YCr₂Si₂C [P4/mmm]
functional: ML-GGA-PBEsol
theoretical density: 5.54 g/cm3

Ba3BTeS2Br3O11 [P1]
functional: ML-r²SCAN+rVV10
theoretical density: 4.33 g/cm3

AgSc2O2(PO4) [Pc]
functional: ML-r²SCAN+rVV10
theoretical density: 4.48 g/cm3

Mg₂RuRh₅As₂ [P4/mbm]
functional: ML-r²SCAN
theoretical density: 8.97 g/cm3

MgRuAl₂ [Cmcm]
functional: ML-r²SCAN
theoretical density: 4.56 g/cm3

HgSiTe₂ [I4/mcm]
functional: ML-r²SCAN+rVV10
theoretical density: 6.41 g/cm3

La₃Ti₂Te₄N₃ [Immm]
functional: ML-r²SCAN
theoretical density: 6.26 g/cm3

Cs15TlPt8H16F64 [C2]
functional: ML-r²SCAN
theoretical density: 4.79 g/cm3

MnFeSc2O6 [Cmc21]
functional: ML-r²SCAN+U
theoretical density: 4.33 g/cm3

AlMnInO₅ [C2/m]
functional: ML-r²SCAN+U
theoretical density: 5.26 g/cm3

Bi2OS2 [R-3m]
functional: ML-HSE
theoretical density: 7.25 g/cm3

YSc3Fe12N7 [I-43m]
functional: ML-r²SCAN
theoretical density: 6.27 g/cm3